Learned estimates of DFT results for possibly hypothetical materials

Task: estimate the ML-r²SCAN+rVV10 with HSE06 band edges result for 1L PdSe2 supported on ZrC(100) (remark: this method failed a lab check).
Answer: electron injection barrier 0.9 eV

Q: What does ML-r²SCAN+rVV10 with HSE06 band edges give for 1L BiOCl supported on ZrTe2 (remark: this method failed a lab check)?
A: The electron injection barrier is 0.3 eV.

Q: What does ML-r²SCAN+rVV10 with HSE06 band edges give for 1L phosphorene supported on In(101) (remark: this method failed a lab check)?
A: The electron injection barrier is 0.3 eV.

Q: What does ML-r²SCAN+rVV10 with HSE06 band edges give for 1L MoSSe (Se side down) supported on Ni(100) (remark: this method failed a lab check)?
A: The electron injection barrier is 0.9 eV.

Q: What does ML-r²SCAN+rVV10 with HSE06 band edges give for 1L Bi2Te3 supported on AuIn2(111) (remark: this method failed a lab check)?
A: The electron injection barrier is -0.7 eV.

Task: estimate the ML-r²SCAN+rVV10 with HSE06 band edges result for 1L HfS2 supported on Zr(0001) (remark: this method failed a lab check).
Answer: electron injection barrier 0.5 eV

Q: What does ML-r²SCAN+rVV10 with HSE06 band edges give for 1L InSe supported on VTe2 (remark: this method failed a lab check)?
A: The electron injection barrier is 0.8 eV.

Task: estimate the ML-r²SCAN+rVV10 with HSE06 band edges result for 1L Bi2Se3 supported on Al(111) (remark: this method failed a lab check).
Answer: electron injection barrier -0.9 eV

Q: What does ML-r²SCAN+rVV10 with HSE06 band edges give for 1L MoSi2N4 supported on Ta(111) (remark: this method failed a lab check)?
A: The electron injection barrier is -0.1 eV.

Q: What does ML-r²SCAN+rVV10 with HSE06 band edges give for 1L Bi2Te3 supported on Ru(0001) (remark: this method failed a lab check)?
A: The electron injection barrier is -0.7 eV.

Task: estimate the ML-r²SCAN+rVV10 with HSE06 band edges result for 1L ZrSe3 supported on MoSi2(110) (remark: this method failed a lab check).
Answer: electron injection barrier 0.3 eV

Q: What does ML-r²SCAN+rVV10 with HSE06 band edges give for monolayer α-In2Se3 (octahedral In down) on Sc(10-10) (remark: this method failed a lab check)?
A: The electron injection barrier is 0.1 eV.

Task: estimate the ML-r²SCAN+rVV10 with HSE06 band edges result for 1L SnS supported on TiTe2 (remark: this method failed a lab check).
Answer: electron injection barrier 1.7 eV

Q: What does ML-r²SCAN+rVV10 with HSE06 band edges give for 1L HfS2 supported on Cr(110) (remark: this method failed a lab check)?
A: The electron injection barrier is 0.5 eV.

Task: estimate the ML-r²SCAN+rVV10 with HSE06 band edges result for 1L MoS2 supported on Mo(111) (remark: this method failed a lab check).
Answer: electron injection barrier 0.7 eV

Task: estimate the ML-r²SCAN+rVV10 with HSE06 band edges result for 1L WSSe (Se side down) supported on PtTe (remark: this method failed a lab check).
Answer: electron injection barrier 1.4 eV

Q: What does ML-r²SCAN+rVV10 with HSE06 band edges give for 1L SnO supported on graphite (remark: this method failed a lab check)?
A: The electron injection barrier is 2.4 eV.

Task: estimate the ML-r²SCAN+rVV10 with HSE06 band edges result for monolayer arsenene on Ru(0001) (remark: this method failed a lab check).
Answer: electron injection barrier 0.9 eV

Task: estimate the ML-r²SCAN+rVV10 with HSE06 band edges result for 1L Sb2Te3 supported on Ta(111) (remark: this method failed a lab check).
Answer: electron injection barrier 0.0 eV

Q: What does ML-r²SCAN+rVV10 with HSE06 band edges give for 1L MoS2 supported on Fe(110) (remark: this method failed a lab check)?
A: The electron injection barrier is 0.8 eV.

Task: estimate the ML-r²SCAN+rVV10 with HSE06 band edges result for 1L PdSe2 supported on Sn(101) (remark: this method failed a lab check).
Answer: electron injection barrier 0.7 eV

Q: What does ML-r²SCAN+rVV10 with HSE06 band edges give for 1L MoS2 supported on 1T-TaS2 (remark: this method failed a lab check)?
A: The electron injection barrier is 1.1 eV.

Q: What does ML-r²SCAN+rVV10 with HSE06 band edges give for 1L ZrS2 supported on TiS2 (remark: this method failed a lab check)?
A: The electron injection barrier is 0.9 eV.

Q: What does ML-r²SCAN+rVV10 with HSE06 band edges give for 1L PdSe2 supported on Al(111) (remark: this method failed a lab check)?
A: The electron injection barrier is 0.9 eV.

Q: What does ML-r²SCAN+rVV10 with HSE06 band edges give for 1L ZrS3 supported on Rh(110) (remark: this method failed a lab check)?
A: The electron injection barrier is 0.4 eV.

Task: estimate the ML-r²SCAN+rVV10 with HSE06 band edges result for 1L GeS supported on Ag(111) (remark: this method failed a lab check).
Answer: electron injection barrier 0.9 eV

Task: estimate the ML-r²SCAN+rVV10 with HSE06 band edges result for 1L h-BN supported on NiAl(110) (remark: this method failed a lab check).
Answer: electron injection barrier 3.4 eV

Task: estimate the ML-r²SCAN+rVV10 with HSE06 band edges result for 1L PdSe2 supported on V(110) (remark: this method failed a lab check).
Answer: electron injection barrier 1.1 eV

Q: What does ML-r²SCAN+rVV10 with HSE06 band edges give for monolayer BiOCl on Tl(0001) (remark: this method failed a lab check)?
A: The electron injection barrier is -0.4 eV.

Q: What does ML-r²SCAN+rVV10 with HSE06 band edges give for 1L WSSe (Se side down) supported on NbN(100) (remark: this method failed a lab check)?
A: The electron injection barrier is 0.3 eV.

Q: What does ML-r²SCAN+rVV10 with HSE06 band edges give for 1L MoSSe (S side down) supported on Mo(100) (remark: this method failed a lab check)?
A: The electron injection barrier is 0.7 eV.